Estimates, from a fitted model

For each compound: ML-estimated refractive index; ML-estimated thermal conductivity [W/(m K)]
Ba₁.₈Ca₁.₂Fe₂Ge₃O₁₂ = 1.88 2.93
CoH₂BrO₅ = 1.82 1.91
auric iodide (AuI₃) = 2.76 0.71
K₂BaW₂O₈ = 1.75 1.49
DyHO₂ = 1.87 3.39
K2H2SeS5 = 2.05 0.88
AlN0.8P0.2 = 2.29 22.4
CuPtO₃ (C2/c, #15) = 2.94 10.4